Q: What does ML-DFT-r2SCAN give for the (010) surface of Y2Mn2Ga2C [C2/m]?
A: The work function φ is 3.82 eV.

Q: What does ML-r2SCAN with HSE06 band edges give for Mo3Ge on a β-Ga2O3 (100) substrate (remark: this method failed a lab check)?
A: The n-type barrier height is 0.45 eV.

Task: estimate the ML model of a dielectric-dependent hybrid + spin-orbit coupling result for β-(Al0.25Ga0.75)2O3/β-Al0.5In0.25Ga1.25O3, strained to β-Al2O3 (−201) (remark: this method failed a lab check).
Answer: VBO (β-Al0.5Ga1.5O3 − β-Al0.5In0.25Ga1.25O3) -0.26 eV

Q: What does an ML model of a dielectric-dependent hybrid + spin-orbit coupling give for β-Al0.5In0.5GaO3/β-Al0.5In0.25Ga1.25O3, strained to β-Al0.25In0.5Ga1.25O3 (−201) (remark: this method failed a lab check)?
A: The CBO (β-Al0.5In0.25Ga1.25O3 − β-Al0.5In0.5GaO3) is 0.05 eV.

Task: estimate the ML-r2SCAN+rVV10 result for amorphous In71Si29 oxide (remark: a learned potential made the glass).
Answer: ΔE_form -2.16 eV atom⁻¹

Q: What does ML-r2SCANh give for K2SeS4 [No. 92]?
A: The optical permittivity ε_opt is 3.96.

Q: What does ML-DFT-r2SCAN give for Mg4BeTi10O25 [No. 13]?
A: The ion-clamped dielectric constant (r²SCAN) is 4.86.

Q: What does ML-r2SCAN+rVV10 give for the NbN (100)–ML PdS2 interface?
A: The energy per unit area to separate the interface into unrelaxed slabs is 2.51 J m-2.